All values below are estimates from a machine-learned model of what the named method would give, not calculations or measurements. Some random noise has been added.

Surrogate r2SCAN puts the interface segregation energy (referenced to the dopant inside the semiconductor, negative if the best interface site attracts it) for substitutional Sb at the plane of contact between Mo3Si and Ge(001) (remark: an idealized interface) at -1.22 eV.
Note that the surrogate r2SCAN minimum segregation energy (interface minus semiconductor interior, at the most favourable site) for substitutional C at the interface that Ge(001) forms with Ca5Ge3 (remark: an idealized interface) is -0.2 eV.
For the minimum segregation energy (interface minus semiconductor interior, at the most favourable site) of As at a site normally held by Si at the junction of ScNi2Ga and Si(001) (remark: an idealized interface), surrogate r2SCAN yields -0.6 eV.
We consider one Al atom in an interstitial position at the interface of YRh on Si(111) (remark: an idealized interface), for which the surrogate r2SCAN segregation energy (final minus initial energy as the dopant leaves the semiconductor interior for the best interface site) is -2.5 eV.
